A fitted model's guesses for materials that may not exist (not calculations)

FrNpBr6 [R-3, #148] was studied in ML-r2SCAN+rVV10, where its valence band DOS mass equals 8.6 m0.